crystal, space group, case, theory, remark, result
NiCoVO5, "C2/c, no. 15", (11-2) face, ML-r²SCAN, -, surface formation energy 0.9 J m⁻²
SrZrNSF, "P4mm, no. 99", -, ML-r²SCAN, -, "average lattice thermal conductivity κL at 300 K without isotope scattering (Boltzmann transport equation, r2SCAN) 6 W/(m K)"
CsLaSe2, R-3m, -, ML-r²SCAN+rVV10, without LO-TO splitting, highest-frequency Γ mode without LO–TO splitting 167 cm-1
La3Ga3Al2, "Cmcm, no. 63", -, ML-r²SCAN, -, plasma energy ħω_p 2.1 eV
Pb0.5Sr0.5ZrO3/Sr0.5Ba0.5ZrO3 heterojunction grown on KTaO3(001), -, -, an ML model of a dielectric-dependent hybrid + spin-orbit coupling, this method failed a lab check, VBO (first layer − the second layer) 1.3 eV
BaMg2Ga2N4, "Cm, no. 8", -, ML-r²SCAN, -, conduction-band effective mass 0.28 m_0
LiGaTeS, "Cc, no. 9", -, ML-r²SCAN+rVV10, -, conduction-band effective mass 0.5 m_0
P63/mmc Ti2AlN(0001) on P63mc GaN(10-10), -, -, ML-r²SCAN+rVV10 with HSE06 band edges, this method failed a lab check, ΦBn 0.8 eV
Rh(111) on Sn-ended CaSnO3(010) (orthorhombic perovskite structure), -, -, ML-r²SCAN+rVV10 with HSE06 band edges, -, ΦBn 1.7 eV
KNa7Pb2O7, "P21/c, no. 14", "O vacancy hopping, ion charge: -2, path: the easiest", ML-r²SCAN on a learned potential's paths, -, Em 0.8 eV
K2LiNp2Te4S12, "C2/m, no. 12", "K-on-S antisite, under the most favorable growth conditions for the defect", ML-r²SCAN+rVV10 with HSE06 band edges, further charges may be stable, formation energy with the Fermi level at midgap 1.7 eV
"GaP(100) with a Bi2Te3(0001) overlayer, fit 2", -, -, ML-r²SCAN+rVV10 with HSE06 band edges, -, VBO (film − the substrate) -0.6 eV
amorphous Si95Al5 oxynitride with 17% N, -, -, ML-r²SCAN+rVV10, a learned potential made the glass, Young's modulus of elasticity 96 GPa
HfTa2Ru3, Cmmm, -, ML-LDA, -, G 77 GPa
Cs2Rb6Sc11O28, "P21, no. 4", -, ML-r²SCAN0, -, electronic contribution to the dielectric constant 2.9
Sr(111) on TiSi2(111) (C49 structure), -, -, ML-r²SCAN+rVV10, this method failed a lab check, interfacial cleavage energy 1.8 J m⁻²
LiRaSr2Sc2GaAs2O5, "I-4m2, no. 119", -, "ML-r²SCAN, without spin-orbit coupling, averaged at 300 K, over all directions", -, average effective mass of holes 0.6 m_0
SrMnS2, "Pnma, no. 62", (130) face, ML-r²SCAN+rVV10, -, ionisation energy 4.5 eV
Al0.4375In0.5625As/GaSb0.9375As0.0625 heterojunction grown on Si0.75Ge0.25(001), -, -, ML-HSE06 + spin-orbit coupling, this method failed a lab check, VBO (first layer − the second layer) -1.1 eV
Rh2Se3, "Pbcn, no. 60", -, ML-r²SCAN+rVV10, -, bulk modulus 140 GPa
MgCoO2, P4/m, (121) surface, ML-r²SCAN+U, -, ionisation energy 4.4 eV
Mg0.6875Cd0.3125Te/InSb0.9375P0.0625 heterojunction grown on CdTe(001), -, -, ML-HSE06 + spin-orbit coupling, this method failed a lab check, VBO (first layer − the second layer) -1.1 eV
RbLiEuMgF6, "I-4, no. 82", -, ML-r²SCAN, -, bulk modulus 64 GPa
RuY2, P21/c, (100) surface, ML-RPBE, -, RPBE-calculated hydrogen adsorption energy ΔE_H* -0.7 eV
Rb3LaSe3, "R-3c, no. 167", -, ML-r²SCAN, -, G 11 GPa
amorphous tungsten-lanthanum (85 at.% W and 15 at.% La), -, -, ML-r²SCAN, a learned potential made the glass, mass density 15.0 g/cm^3
amorphous Si0.59Al0.41O1.11N0.45, -, -, ML-r²SCAN, a learned potential made the glass, E_form -2.4 eV atom⁻¹
amorphous Se52Te19Ti18Al11 oxide, -, -, ML-r²SCAN with HSE06's shift, a learned potential made the glass; this method failed a lab check, predicted Tauc band gap 3.9 eV
amorphous Si-Y-Ti-O (cation ratio Si:Y:Ti = 47:40:13), -, -, an ML model of a learned potential, -, mass density 3.7 g/cm^3
InAs3O6, "P-1, no. 2", -, ML-r²SCANh, -, heat of formation -1.4 eV atom⁻¹
1L MoSe2 on a Pb(100) electrode, -, -, ML-r²SCAN+rVV10 with HSE06 band edges, this method failed a lab check, ΦBn 0.5 eV
LaFe2AgB2, "I4/mmm, no. 139", -, ML-r²SCAN, -, electron-phonon resistivity at 300 K 45 micro-ohm cm